| formula | symmetry | functional | plasma frequency [eV] |
|---|---|---|---|
| orthorhombic Ge4PrPt2Y | Amm2 | ML-r2SCAN | 4.48 |